Task: estimate the ML-r2SCAN result for InGa2N3 [P63mc, #186].
Answer: B_0 174 GPa

Task: estimate the ML-HSE06 result for CdZnSi2Sb4 [I-4, #82].
Answer: E_f 0.00 eV/atom

Q: What does ML-r2SCAN+D3 give for glassy Te0.36As0.29S0.22Ge0.09Si0.04 (remark: a learned potential made the glass)?
A: The energy of formation per atom is -0.03 eV/atom.

Q: What does ML-r2SCAN give for the (110) surface of YWN2 [P4/mmm]?
A: The work function is 2.40 eV.

Task: estimate the ML-r2SCAN+U result for NiMn2SnO6 [P1, #1].
Answer: predicted band-gap energy 0.47 eV

Task: estimate the ML-r2SCAN+rVV10 result for F-43m GaN(110) on I-42d CuGaS2(110) (remark: this method failed a lab check).
Answer: work of separation (WoS) 1.28 J/m²

Q: What does ML-r2SCAN give for InO(OH) [Pmn21]?
A: The CBM effective mass is 0.261 m_0.

Task: estimate the ML-r2SCAN+rVV10 result for CuAu(101) in contact with PbWO4(101) (scheelite type) (remark: this method failed a lab check).
Answer: interfacial cleavage energy 0.57 J/m²

Q: What does ML-r2SCAN+rVV10 give for glassy La0.74Ca0.17Si0.09O1.46 (remark: a learned potential made the glass)?
A: The ΔE_form is -3.56 eV/atom.

Task: estimate the ML-r2SCAN+rVV10 result for Be4S5 [C2/c, #15] (remark: without LO-TO splitting).
Answer: highest phonon wavenumber at q = 0 (without LO–TO splitting) 670 cm-1

Task: estimate the ML-r2SCAN result for the (111) surface of Li2Mn3In3Ge4Se12 [P4/mmm, #123].
Answer: work function 4.64 eV

Q: What does ML-r2SCAN+rVV10 with HSE06 band edges give for the single-layer h-BN/Ru(10-11) interface (remark: this method failed a lab check)?
A: The Schottky barrier to the conduction band is 2.41 eV.